At the ML-r2SCAN level, the (112̄0) facet of Hf₃GaCu₃Si₂ (P3) shows a surface energy per unit area of 2.1 J m-2.
According to ML-r²SCAN+rVV10 with HSE06 band edges, Zn(0001) on top of RuAl₂(001) (remark: this method failed a lab check) has an Ec − EF at the interface of 0.7 eV.
At the ML-r2SCAN level, Ta₃Ti₈Ir (R3m) shows a free-carrier plasma frequency of 2.4 eV.
According to ML-r2SCAN, the (101) facet of CoAu₂O₅ (C2) has a surface energy per unit area of 0.6 J m-2.
At the ML-r²SCAN+rVV10 level, the Mg(0001)–ML α-In₂Se₃ (tetrahedral In down) interface shows an unrelaxed work of adhesion of 1.0 J m-2.
At the ML-r2SCAN level, the (011̄2) facet of Hf₈C₃O₂ (R3̄m) shows a surface energy per unit area of 2.0 J m-2.
According to ML-r²SCAN with HSE06 band edges, Ti on Sb's site in BiSb3O9 (P21/m) (remark: further charges may be stable) has a (0/-) acceptor level above the valence band of 0.9 eV.
At the ML-DD-RSH-CAM level, a La-on-Ba substitution in BaCu₂GeSe₄ (P3₁21) (remark: further charges may be stable) shows a (+/0) donor level above the valence band of 2.1 eV.
At the ML-r2SCAN level, BaYAgSO₄ (P1̄) shows a formation enthalpy of -2.4 eV/atom.
According to ML-r²SCAN with HSE06 band edges, the RhIn/Ge(100) interface (remark: this method failed a lab check) has an Ec − EF at the interface of 0.6 eV.
At the ML-r²SCAN+rVV10 level, a CaO(100)/KF(100) junction (remark: this method failed a lab check) shows an interface separation energy of 0.3 J m-2.
At the ML-HSE06 level, Sr₂Ca₄Co₃Sb₃O₁₈ (P1̄) (remark: without LO-TO splitting) shows a top zone-centre optical mode of 772 1/cm.
According to an ML model of a dielectric-dependent hybrid + spin-orbit coupling, the β-(InₓGa₁₋ₓ)₂O₃ (x = 0.125)–β-AlInₓGa₁₋ₓO₃ (x = 0.5) heterointerface, (001) orientation, at the in-plane lattice constant of β-Al₁.₅Ga₀.₅O₃ (remark: this method failed a lab check) has a conduction band offset (β-AlIn₀.₅Ga₀.₅O₃ relative to β-In₀.₂₅Ga₁.₇₅O₃) of 0.3 eV.
At the ML-r²SCAN+rVV10 level, Ag₂ZnSiTe₄ (I4̄) shows an isotope-pure κph at T = 300 K, averaged over directions (BTE, r2SCAN) of 1.1 W/m-K.
According to ML-r²SCAN with HSE06's shift, amorphous tantalum titanium sodium boron oxide (Ti/(Ta+Ti+Na+B) = 0.21, Na/(Ta+Ti+Na+B) = 0.13, B/(Ta+Ti+Na+B) = 0.08) (remark: a learned potential made the glass; this method failed a lab check) has a predicted optical band gap Eg from the Tauc plot of 4.4 eV.
According to ML-r2SCAN, Sc5SbSe5 (Cm) has an incompressibility of 66 GPa.
According to ML-r2SCAN, a pair of Ga_In and In_Ga antisite defects in Ti₃InGa₂ (P4/mmm) (charge: 0) has an energy required to interchange two atoms on nearby lattice sites of 0.3 eV.
According to ML-r²SCAN+rVV10, a-Te-Sb-Ag-Ge (20 at.% Sb, 7 at.% Ag and 5 at.% Ge, balance Te) (remark: a learned potential made the glass) has an E_form of 0.0 eV/atom.
According to ML-r2SCAN, Sr2Ca3SeF8 (P-3m1) has a predicted electronic band gap of 3.8 eV.
At the ML-r²SCAN+D3 level, amorphous Ge33Te53Se14 (remark: a learned potential made the glass) shows an E_form of 0.0 eV/atom.
According to ML-r²SCAN+rVV10, the (101) facet of Ba₂BiS₃ (Immm) has a work function Φ of 3.4 eV.
At the ML-r2SCAN level, Ba₂AlNbO₆ (barium aluminum niobate) (C2/m) (remark: without LO-TO splitting) shows a top zone-centre optical mode of 794 1/cm.
At the ML-r2SCAN level, Na₂TlBi₃S₆ (C2/m) shows a hole effective mass mp* of 0.5 m_0.
At the ML-r²SCAN+U level, Sr₅Ho₈Mn₄O₂₁ (I4/m) shows a conduction-band effective mass of 1.4 m_0.